Surrogate-model predictions

| formula | functional | work of separation [J/m²] |
|---|---|---|
| Immm Li2PdO2(011) on P-3m1 SrMg2N2(0001) | estimated r2SCAN+rVV10 | 0.9 |
| F-43m GaSb(111)A on R-3m RbSmSe2(0001) | estimated r2SCAN+rVV10 | 0.3 |